Estimates for ideal, clean interfaces

With ML-r2SCAN+rVV10, we obtain for a film of hexagonal NbN(101̄0) on perovskite Ti₃AlC(100) a work of separation (WoS) of 4.38 J/m^2.

Calculations on Pnma YF3(010) on F-43m SiC(100) with ML-r2SCAN+rVV10 yield a work of separation (WoS) of 2.13 J/m^2.

Calculations on a film of cubic AlP(111)A on trigonal Ag₂BaS₂(0001) with ML-r2SCAN+rVV10 yield a work of separation (WoS) of 1.03 J/m^2.

Calculations on a film of rhombohedral Sb₂TeSe₂(0001) on monoclinic Ca₃V₂O₈(100) with ML-r2SCAN+rVV10 yield a work of separation (WoS) of 0.32 J/m^2.

Calculations on P21/c Pd7Se2(001) on Cmcm Pd3Te2(010) with ML-r2SCAN+rVV10 yield a work of separation (WoS) of 2.23 J/m^2.

With ML-r2SCAN+rVV10, we obtain for a film of fcc Pt(110) on rock-salt KH(110) (remark: this method failed a lab check: work of separation) a work of separation (WoS) of 2.14 J/m^2.

Calculations on a film of trigonal SrMg₂N₂(101̄1) on cubic YN(100) with ML-r2SCAN+rVV10 yield a work of separation (WoS) of 1.34 J/m^2.

Calculations on F-43m ZnS(100) on R-3 YI3(0001) with ML-r2SCAN+rVV10 yield a work of separation (WoS) of 0.25 J/m^2.

Calculations on a film of cubic ScPd₃(100) on tetragonal Nb₅Se₄(110) with ML-r2SCAN+rVV10 yield a work of separation (WoS) of 1.93 J/m^2.

With ML-r2SCAN+rVV10, we obtain for a film of hexagonal Mg(0001) on trigonal GeO₂(101̄1) (remark: this method failed a lab check: work of separation) a work of separation (WoS) of 2.32 J/m^2.

With ML-r2SCAN+rVV10, we obtain for RuAl(110) on KBr(110) (rock salt structure) (remark: this method failed a lab check: a work of adhesion's change between two substrates) an interfacial cleavage energy of 0.51 J/m^2.

Calculations on P63/mmc V2AlC(0001) on Fm-3m BaTe(100) with ML-r2SCAN+rVV10 (remark: this method failed a lab check: work of separation) yield a work of separation (WoS) of 1.4 J/m^2.

With ML-r2SCAN+rVV10, we obtain for a film of hexagonal Ru(0001) on L12 CuAu₃(111) a work of separation (WoS) of 3.38 J/m^2.

Calculations on a film of cubic HoTl(111) on hexagonal NbAu₂(101̄0) with ML-r2SCAN+rVV10 yield a work of separation (WoS) of 3.4 J/m^2.

Calculations on Ba(110) on WC-ended W2C(110) (ζ-Fe2N structure) with ML-r2SCAN+rVV10 (remark: this method has passed no lab check, and failed one on pairs that react) yield an interfacial cleavage energy of 2.2 J/m^2.

Calculations on a film of hexagonal PtSn(101̄0) on hexagonal Co(0001) with ML-r2SCAN+rVV10 yield a work of separation (WoS) of 2.54 J/m^2.

Calculations on a film of rhombohedral BaTiF₆(101̄0) on trigonal CaCd₂P₂(0001) with ML-r2SCAN+rVV10 yield a work of separation (WoS) of 0.33 J/m^2.

With ML-r2SCAN+rVV10, we obtain for a film of rhombohedral NiS(101̄1) on fcc Pd(111) a work of separation (WoS) of 2.54 J/m^2.

With ML-r2SCAN+rVV10, we obtain for a film of hexagonal YB₂(101̄1) on cubic LaNi₂(111) a work of separation (WoS) of 2.29 J/m^2.

Calculations on a film of fcc Ag(111) on tetragonal TiAl₃(001) with ML-r2SCAN+rVV10 yield a work of separation (WoS) of 2.52 J/m^2.

With ML-r2SCAN+rVV10, we obtain for I41/amd Zr9S2(001) on Fm-3m Pd(100) a work of separation (WoS) of 5.08 J/m^2.

Calculations on a film of monoclinic Sr₂Ru₃O₁₀(101̄) on orthorhombic SrZrO₃(010) with ML-r2SCAN+rVV10 (remark: this method failed a lab check: work of separation) yield a work of separation (WoS) of 1.79 J/m^2.

Calculations on P42/mnm IrO2(110) on R-3m Bi2Te2S(0001) with ML-r2SCAN+rVV10 (remark: this method failed a lab check: work of separation) yield a work of separation (WoS) of 0.64 J/m^2.

Calculations on InTaO₄(010) covered by NiAl(110) with ML-r2SCAN+rVV10 (remark: this method failed a lab check: a work of adhesion's change between two substrates) yield an interfacial cleavage energy of 1.86 J/m^2.